Properties predicted by machine learning (not first-principles results)

## La₂H₄K₂Cl₂O₅ in P2₁/c
ML-r2SCAN+rVV10 shifted to the HSE06 gap results
direct absorption edge (α = 10 μm⁻¹): 7.0 eV

## ThU₄O₁₀ in R3̄
ML-r2SCAN+U shifted to the HSE06 gap results
direct absorption edge (α = 10 μm⁻¹): 2.6 eV

## Ag₂SnTe₂Se in Cmc2₁
ML-r2SCAN+rVV10 shifted to the HSE06 gap results
direct absorption edge (α = 10 μm⁻¹): 1.5 eV

## Rb₃Pu(SiO₄)₂ in C2/m
ML-r2SCAN shifted to the HSE06 gap results
direct absorption edge (α = 10 μm⁻¹): 3.7 eV

## TlRh5S8 in C2/m
ML-r2SCAN shifted to the HSE06 gap results
direct absorption edge (α = 10 μm⁻¹): 1.7 eV

## KPd2F5 in Imma
ML-r2SCAN shifted to the HSE06 gap results
direct absorption edge (α = 10 μm⁻¹): 3.4 eV

## SrCa(CO3)2 in P21/m
ML-r2SCAN shifted to the HSE06 gap results
direct absorption edge (α = 10 μm⁻¹): 8.0 eV

## KMg₂BiSe₄ in I4̄2m
ML-r2SCAN+rVV10 shifted to the HSE06 gap results
direct absorption edge (α = 10 μm⁻¹): 2.7 eV

## CdAg₂H₅NF₆ in P1
ML-r2SCAN shifted to the HSE06 gap results
direct absorption edge (α = 10 μm⁻¹): 5.5 eV

## C₆H₂O₂N₂I₂ in P1̄
ML-r2SCAN+rVV10 shifted to the HSE06 gap results
direct absorption edge (α = 10 μm⁻¹): 2.4 eV

## SrPtF6 in R-3m
ML-r2SCAN shifted to the HSE06 gap results
direct absorption edge (α = 10 μm⁻¹): 6.4 eV

## C₂₀H₃₆N₆NiS₂ in P1̄
ML-r2SCAN+rVV10 shifted to the HSE06 gap results
direct absorption edge (α = 10 μm⁻¹): 4.9 eV